Estimated by a model fitted to DFT

| crystal | symmetry | system | functional | result |
|---|---|---|---|---|
| cubic In2O3 | - | Cd on In's site next to interstitial Be | ML-predicted HSE06 | binding energy for all-neutral constituents 3.14 eV |
| 4H-SiC | - | Au on Si's site next to P on C's site | ML-predicted HSE06 | energy released by the reaction Au_Si(-1) + P_C(+1) → Au_Si–P_C(0) 1.2 eV |
| silicon | - | K atom at an interstitial site beside Ga at a Si site | surrogate HSE06 | complex binding energy, Ga_Si(-1) + K_i(+1) → Ga_Si–K_i(0) 0.6 eV |
| θ-Al2O3 | C2/m | one Cr atom in an interstitial position next to Ga occupying one Al site | ML-HSE06 | pair binding energy at total charge +3 -0.01 eV |
| monoclinic ZrO2 | - | P at a Zr site beside an Ag atom occupying a Zr site | ML-predicted HSE06 | binding energy with the Fermi level at the host's own trapped hole's level 0.53 eV |
| cubic InP | F-43m | Ca_In substitution paired with Nb at an In site | estimated HSE06 | binding energy of the pair in charge state 0 0.37 eV |
| β-Ga2O3 | - | complex of an interstitial Cl atom and one C atom in an interstitial position at nearest-neighbour separation | surrogate HSE06 | binding energy (positive if they attract) (Fermi level at the conduction band's bottom) 0.8 eV |
| wurtzite GaN | - | Zr replacing a Ga atom next to an extra, interstitial Be atom | ML-estimated HSE06 | association energy for Zr_Ga(+1) + Be_i(+2) → Zr_Ga–Be_i(+3) -0.85 eV |
| polar orthorhombic HfO2 | - | As on Hf's site next to Ta on Hf's site | ML-HSE06 | energy gain upon As_Hf(+1) + Ta_Hf(+1) → As_Hf–Ta_Hf(+2) 0.18 eV |
| wurtzite ZnO | - | nearest-neighbour pair of Ge on the Zn sublattice and a single Zn interstitial | estimated HSE06 | binding energy of the complex formed via Ge_Zn(0) + Zn_i(+2) → Ge_Zn–Zn_i(+2) 0.73 eV |
| α-quartz SiO2 | - | substitutional P on the Si sublattice next to a Na interstitial | ML-estimated HSE06 | binding energy with the Fermi level at the valence band's top -1.29 eV |
| wurtzite AlN | P63mc | single Re atom replacing Al paired with a single Al vacancy at nearest-neighbour distance | ML-HSE06 | pair binding energy at total charge +2 1.14 eV |
| β-Si3N4 | - | Sn substituting for Si and substitutional Ge on the Si site on neighbouring sites | surrogate HSE06 | binding energy of the pair in charge state 0 -0.09 eV |
| InGaZnO4 | P2/m | complex of the Zr_Ga substitutional defect and Al occupying one Ga site at nearest-neighbour separation, an ordered alloy | ML-HSE06 | complex binding energy with E_F at the valence band's top 0.08 eV |
| HfZrO4 | Pc | Sc on Zr's site next to interstitial H, an ordered alloy | ML-HSE06 | binding energy (positive if they attract) (Sc_Zr(-1) + H_i(+1) → Sc_Zr–H_i(0)) 0.38 eV |